Approximate values from a learned model for possibly hypothetical materials (not calculations):

## PbHfO3/KTaO3 heterojunction, coherently strained to (001)-oriented BiScO3
an ML model of a dielectric-dependent hybrid + spin-orbit coupling results
remark: this method failed a lab check
valence band offset of PbHfO3 with respect to KTaO3: 0.85 eV

## tetragonal Ta3CrPt12 (P4/mmm), platinum–tantalum anti-site defect pair, charge: 0
ML-DFT-r2SCAN results
close anti-site pair energy: 1.41 eV